At the ML model of a dielectric-dependent hybrid + SOC level, β-In0.25Ga1.75O3/β-InGaO3 on β-Al0.75In0.5Ga0.75O3(−201) (remark: this method failed a lab check) shows a ΔE_v (β-In0.25Ga1.75O3 relative to β-InGaO3) of -0.35 eV.
According to an ML model of a dielectric-dependent hybrid + SOC, the β-Al1.5Ga0.5O3/β-Al0.75In0.25GaO3 heterojunction, coherently strained to (001)-oriented β-Ga2O3 (remark: this method failed a lab check) has a ΔE_v (β-Al1.5Ga0.5O3 relative to β-Al0.75In0.25GaO3) of -0.24 eV.